A neutral S vacancy in Sr3Ca2As2S2 [R-3m] (S-rich) was studied in ML-r2SCAN+rVV10, where its ΔE<sub>f</sub> equals 5.48 eV.